Rough figures, taken from calculations and perturbed at random

| compound | space group | case | functional | remark | result |
|---|---|---|---|---|---|
| cubic InP | No. 216 | silicon–silicon complex (Si_In–Si_In) | approximate HSE06 | - | binding energy (isolated defects minus complex) for neutral defects -0.19 eV |
| bulk 2H-MoS2 | No. 194 | potassium interstitial migration, q=+1 | approximate HSE06 | r2SCAN's barrier changed by -0.35 eV from the smaller supercell to the larger, so it may not be converged in the cell's size | energy barrier for migration within the (0 0 1) plane 1.4 eV |
| monoclinic ordered Hf0.5Zr0.5O2 | No. 7 | tantalum–vacancy complex (Ta_Hf–Vac_Zr), ordered alloy | approximate HSE06 | the host may rearrange around Ta_Hf–v_Zr(0); Ta_Hf–v_Zr can rearrange into a lower defect; the host may rearrange around v_Zr(-1); v_Zr can rearrange into a lower defect | binding energy (isolated defects minus complex) for (Ta_Hf–Vac_Zr)^{0} from Ta_Hf^{1+} + Vac_Zr^{1-} 0.41 eV |
| hexagonal BN | - | nitrogen–vacancy complex (N_B–Vac_B) | approximate HSE06 | - | Ec − ε(0/1−) 2.45 eV |
| wurtzite AlN | P63mc | Ti on Al's site next to interstitial H | approximate HSE06 | - | binding energy (isolated defects minus complex) for (Ti_Al–H_i)^{1-} from Ti_Al^{0} + H_i^{1-} 0.97 eV |
| wurtzite GaN | - | carbon–calcium complex (C_Ga–Ca_Ga) | approximate HSE06 | - | binding energy (isolated defects minus complex) for (C_Ga–Ca_Ga)^{0} from C_Ga^{1+} + Ca_Ga^{1-} 1.52 eV |
| alpha-SnO | P4/nmm | vacancy of Sn next to a vacancy of Sn | approximate HSE06 | the host may rearrange around v_Sn–v_Sn(-2) | binding energy (isolated defects minus complex) for (Vac_Sn–Vac_Sn)^{2-} from Vac_Sn^{2-} + Vac_Sn^{2-} + 2 h⁺ 0.67 eV |
| HfO2 | Pca21 | C on O's site next to Zr on Hf's site | approximate HSE06 | - | ε(3+/1+) − Ev 2.88 eV |